* Ti10Be11Zn11Co10Rh10 [P4/mmm]: ML-r²SCAN, quasi-harmonic to first order mean linear thermal expansion at 300 K by r2SCAN 9 10⁻⁶/K
* Mn7CoBi4Sb4 [P-1]: ML-r²SCAN+rVV10 mean linear thermal expansion at 300 K 16 ppm/K